Learned estimates of DFT results for real and hypothetical materials (not simulated directly)

ML-r2SCAN meta-GGA run on amorphous SiO2/HfO2 with an oxide layer of 50% B and 50% Sc (remark: a learned potential made the glass; this method failed a lab check; the HfO2 is largely crystalline) finished: ΔV_th = -0.173 V